Machine-learning estimates, not calculations

We ran ML-estimated r2SCAN+rVV10 on face-centered cubic Th(110)/orthorhombic perovskite BaPbO3(121) (remark: this method failed a lab check: work of separation) and found that its work of separation is 5.9 J/m².
When α-B6O(01-12)/B1 KF(100) is calculated with ML-estimated r2SCAN+rVV10, the work of separation is 0.9 J/m².
When P63/mmc Ru(10-11) on Pm-3m AuZn(100) is calculated with ML-estimated r2SCAN+rVV10, the work of separation is 3.8 J/m².
We ran ML-estimated r2SCAN+rVV10 on orthorhombic HfSi(001)/Mn5Si3-type Ti5Si3(10-10) and found that its work of separation is 3.2 J/m².
When skutterudite IrAs3(110)/cubic PbS(110) is calculated with ML-estimated r2SCAN+rVV10, the work of separation is 1.2 J/m².
When tetragonal Nb5Si3(100)/cubic SnTe(100) is calculated with ML-estimated r2SCAN+rVV10 (remark: this method failed a lab check: work of separation), the work of separation is 2.2 J/m².
We ran ML-estimated r2SCAN+rVV10 on tetragonal TiAl(110)/body-centered cubic Nb(111) and found that its work of separation is 3.4 J/m².
We ran ML-estimated r2SCAN+rVV10 on Pnma PdSi(011) on Pmc21 InGaN2(110) [wurtzite (10-10)] (remark: this method failed a lab check: work of separation) and found that its work of separation is 3 J/m².
We ran ML-estimated r2SCAN+rVV10 on hexagonal Zr3Al3C5(0001)/trigonal MgAl2C2(0001) (remark: this method failed a lab check: work of separation) and found that its work of separation is 3.2 J/m².
When tetragonal Sn(100)/tetragonal AgAlS2(103) is calculated with ML-estimated r2SCAN+rVV10 (remark: this method failed a lab check: work of separation), the work of separation is 0.6 J/m².
When cubic TiN(100)/hexagonal NiAs(10-10) is calculated with ML-estimated r2SCAN+rVV10, the work of separation is 1.3 J/m².
When the Os(0001)/LiNbO3(11−20) interface is calculated with ML-estimated r2SCAN+rVV10 (remark: this method failed a lab check: a work of adhesion's change between two substrates), the work of separation is 1.5 J/m².
We ran ML-estimated r2SCAN+rVV10 on P6/mmm MgB2(10-10) on Fm-3m HfN(100) and found that its work of separation is 3.4 J/m².
When the Ce(001)/Ta2O5(100) interface is calculated with ML-estimated r2SCAN+rVV10 (remark: this method failed a lab check: a work of adhesion's change between two substrates), the work of separation is 1.9 J/m².
When monoclinic Nb6C5(11-1)/hexagonal NbN(10-12) is calculated with ML-estimated r2SCAN+rVV10, the work of separation is 3.7 J/m².
We ran ML-estimated r2SCAN+rVV10 on body-centered cubic Nb(110)/tetragonal Sm2O2Te(103) (remark: this method failed a lab check: work of separation) and found that its work of separation is 1.9 J/m².